These calculated values have been blurred a little, so none is exact

## theta-alumina, F–F defect pair (F_O–F_O)
approximate hybrid DFT (HSE06) results
binding energy (positive if they attract) (between neutral defects): 1.43 eV

## wurtzite gallium nitride, Zn–Mn defect pair (Zn_Ga–Mn_Ga)
approximate hybrid DFT (HSE06) results
transition level below conduction band (0/-1): 1.48 eV

## ordered Hf₀.₅Zr₀.₅O₂ (Pc), Ti–C defect pair (Ti_Hf–C_O), an ordered alloy
approximate hybrid DFT (HSE06) results
remark: the host may rearrange around C_O–Ti_Hf(+4); the host may rearrange around C_O(+4)
binding energy (positive if they attract) (C_O(+4) + Ti_Hf(0) → C_O–Ti_Hf(+4)): 1.49 eV

## hafnium oxide (HfO₂) (P2₁/c), Pdᵢ diffusion, monoclinic, +2 charge state
approximate hybrid DFT (HSE06) results
migration barrier (within the (1 0 0) plane): 4.03 eV

## α-quartz silica, S–Ga defect pair (S_O–Ga_Si)
approximate hybrid DFT (HSE06) results
binding energy (positive if they attract) (Ga_Si(-1) + S_O(+1) → Ga_Si–S_O(0)): 2.05 eV